# Approximate values from a learned model for possibly hypothetical materials

When the Ag(100)–ZrS3 monolayer interface is calculated with ML-r²SCAN+rVV10 with HSE06 band edges (remark: this method failed a lab check), the n-type SBH is 0.1 eV.